ML-r²SCAN+rVV10 gives gold(001) in contact with hafnium disilicide (111) (C49 structure) (remark: this method failed a lab check) a reversible work per unit area to separate the interface into two free surfaces of 2.52 J/m2.
ML-r²SCAN gives the (001) surface of Fe2CoPt (I4/mmm) a surface energy of 2.37 J/m2.
ML-BEEF-vdW, on RPBE's structures predicts that FeGa2Sc6(10-10) surface (P-62m) has an adsorption energy ΔE_H calculated with the BEEF-vdW functional of -1.05 eV.
ML-rev-vdW-DF2 predicts that Na2AgSn (Cmcm) has a formation energy of -0.15 eV/atom.
ML-r²SCAN+rVV10 with HSE06 band edges gives a niobium nitride (100) contact to monolayer WSi2N4 (remark: this method failed a lab check) a Schottky barrier to the conduction band of 0.07 eV.
ML-r²SCAN+rVV10 predicts that double-layer V2S5 (remark: this method failed a lab check) has an energy per unit area required to separate the layers of 0.324 J/m2.
ML-r²SCAN+rVV10 with HSE06 band edges predicts that the nickel chloride (0001) (R-3m)/zirconia(101) (P42/nmc) heterojunction has a valence band step from ZrO2 to NiCl2 of -0.24 eV.
ML-r²SCAN+rVV10 with HSE06 band edges predicts that an iron(100) (Im-3m) contact on tellurium(10-10) (P3121) (remark: this method failed a lab check) has a Schottky barrier to the conduction band of 0.36 eV.
ML-r²SCAN+rVV10 gives KRbCl2 (Pmna) an effective mass of a hole (m*h) of 3.8 m_e.
ML-r²SCAN gives Zr2IrGe (P21/m) a ħω_p of 3.58 eV.
ML-r²SCAN gives TiGa2Sn2(0 0 1) surface (P4/nmm) a surface energy of 0.48 J/m2.
ML-r²SCAN gives InAlBiAs (C2/m) a predicted VBM–CBM gap of 0.00 eV.
ML-HSE06 gives a fluorine substitutional on oxygen in KNa2BO3 (Pmmn) (remark: further charges may be stable) an ε(0/-) − Ev of 4.50 eV.
ML-r²SCAN with HSE06's shift gives melt-quenched amorphous S42Ge29Te20Sb9 (remark: a learned potential made the glass; this method failed a lab check) a predicted optical gap E_opt from Tauc extrapolation of 1.13 eV.
ML-r²SCAN with HSE06's shift predicts that melt-quenched amorphous S38Ge37Se17P8 (remark: a learned potential made the glass; this method failed a lab check) has a predicted optical gap E_opt from Tauc extrapolation of 1.47 eV.
ML-r²SCAN+rVV10 predicts that P-1 Ca2V2O7(101) on F-43m GaP(111)B (remark: this method failed a lab check) has a work per unit area to separate the interface into two free surfaces of 0.75 J/m2.